Surrogate-model predictions

bcc Mo, diffusion of molybdenum-site iodine via molybdenum vacancies by ML-predicted DFT-r2SCAN → migration barrier 1.67 eV
zinc-blende CdTe, migration of the ruthenium interstitial, 2+ charge state by surrogate DFT-HSE06 → migration barrier 0.92 eV
TiO2 in I41/amd, Ru migration by the interstitial mechanism, anatase, charge 0 by estimated DFT-r2SCAN → migration barrier 1.37 eV
θ-Al2O3, migration of the niobium interstitial, 5+ charge state by ML-estimated DFT-r2SCAN → migration barrier 2.2 eV
BN in P63/mmc, Cr migration by the interstitial mechanism, hexagonal, charge +2 by ML-predicted DFT-HSE06 → migration barrier 0.53 eV
ZrN in Fm-3m, Br migration by the vacancy mechanism, rock-salt, on N's site, paired with a vacancy of N by surrogate DFT-r2SCAN → migration barrier 3.53 eV
rhombohedral LaAlO3, migration of the gold interstitial, 1+ charge state by ML-estimated DFT-r2SCAN → migration barrier 1.21 eV
monoclinic ZrO2, migration of the magnesium interstitial, neutral charge state by ML-estimated DFT-r2SCAN → migration barrier 2.17 eV
rutile GeO2, diffusion of oxygen-site iodine via oxygen vacancies, 3+ charge state by ML-DFT-r2SCAN → migration barrier 3.02 eV
SiC in P63mc, Co migration by the vacancy mechanism, 4H, on Si's site, paired with a vacancy of Si, charge 0 by ML-estimated DFT-r2SCAN → migration barrier 4.15 eV
zinc-blende InP, migration of the molybdenum interstitial, 2+ charge state by estimated DFT-r2SCAN → migration barrier 1.22 eV
diamond-cubic Si, migration of the boron interstitial, neutral charge state by ML-predicted DFT-r2SCAN → migration barrier 0.78 eV
NiSi in Pnma, La migration by the vacancy mechanism, orthorhombic, on Ni's site, paired with a vacancy of Ni by ML-estimated DFT-r2SCAN → migration barrier 2.72 eV
bixbyite Y2O3, migration of the chlorine interstitial, 1- charge state by ML-estimated DFT-r2SCAN → migration barrier 1.62 eV
tetragonal SnO, migration of the manganese interstitial, 3+ charge state by ML-estimated DFT-r2SCAN → migration barrier 0.67 eV
zinc-blende GaP, migration of the arsenic interstitial, neutral charge state by ML-predicted DFT-r2SCAN → migration barrier 0.67 eV
polar orthorhombic HfO2, migration of the titanium interstitial, 3+ charge state by ML-estimated DFT-HSE06 → migration barrier 2.88 eV
zinc-blende BAs, migration of the bismuth interstitial, 1+ charge state by surrogate DFT-r2SCAN → migration barrier 1.63 eV
ordered zinc-blende In0.5Ga0.5As, migration of the iron interstitial, 3+ charge state by surrogate DFT-r2SCAN → migration barrier 0.78 eV
hexagonal La2O3, migration of the zirconium interstitial, 4+ charge state by surrogate DFT-HSE06 → migration barrier 1.86 eV
YF3 in Pnma, B migration by the interstitial mechanism, orthorhombic, charge +3 by ML-DFT-HSE06 → migration barrier 1.19 eV
rhombohedral YOF, migration of the tin interstitial, neutral charge state by estimated DFT-r2SCAN → migration barrier 1.49 eV
bcc W, diffusion of tungsten-site chlorine via tungsten vacancies by ML-DFT-r2SCAN → migration barrier 1.81 eV
wurtzite ZnO, migration of the boron interstitial, 1+ charge state by ML-predicted DFT-HSE06 → migration barrier 1.14 eV